# Estimates from a network trained on simulations

Formula, Symmetry, System, Method, Remark, Result
melt-quenched amorphous B8Fe83Nb9, -, -, ML-r2SCAN, a learned potential made the glass, formation energy 0.11 eV/atom
rhombohedral CaSi4(PO4)6, "R-3, No. 148", substitutional aluminum on the silicon site, ML-HSE06, further charges may be stable, transition level above valence band (0/-1) 0.68 eV
monoclinic Ca5Ge2N6, "C2/c, No. 15", -, ML-r2SCAN, -, mean lattice thermal conductivity with one isotope of each element at 300 K by the Boltzmann equation in r2SCAN 1.67 W/(m K)
single-layer BiOCl/Ir(110), -, -, ML-r2SCAN+rVV10 with HSE06 band edges, this method failed a lab check, electron barrier -0.23 eV
Pt(111)/rock salt-structured ZrC(001) interface, -, -, ML-r2SCAN+rVV10, this method failed a lab check, work of separation 3.45 J/m²
Ti3MnNi12H4, P4/mmm, -, ML-r2SCAN, -, bulk modulus 202 GPa
monoclinic C5H3NOMo, "P21/c, No. 14", -, ML-r2SCAN+rVV10, -, mean electron effective mass 4.2 m_e
orthorhombic In30SnRuO48 (100) surface, "Amm2, No. 38", -, an ML model of the study of adsorption in HSE06+D4 (starting from r2SCAN's structures), -, adsorption energy of H by HSE06+D4 -0.94 eV
triclinic Ca3MgZr4O12, "P-1, No. 2", -, ML-r2SCAN, -, bulk modulus 151 GPa
tetragonal RbAlSi, "P4/nmm, No. 129", -, ML-r2SCAN, -, formation energy -0.10 eV/atom
tetragonal ScGeSbO6, "P42nm, No. 102", "neutral antimony vacancy, under antimony-rich conditions", ML-r2SCAN, -, formation energy 11.97 eV
Pt(001) on NaCl(001) (rock salt structure), -, -, ML-r2SCAN+rVV10 with HSE06 band edges, -, electron barrier 3.37 eV
Mg2Cu3Ga, Cc, -, ML-r2SCAN, -, bulk modulus 94 GPa
glassy Ge0.38In0.34Sn0.23P0.05O1.855, -, -, ML-r2SCAN+rVV10, a learned potential made the glass, Young's modulus 92 GPa
orthorhombic Al8GeO14, "Pmc21, No. 26", -, ML-r2SCAN, -, bulk modulus 130 GPa
monoclinic In(SeO3)F (100) surface, "P21/m, No. 11", from the bulk band edges, ML-r2SCAN, -, ionization energy 8.11 eV